* TaVPPtN (space group Fmmm): ML-r2SCAN imaginary part of the interband dielectric function at 2 eV 22.3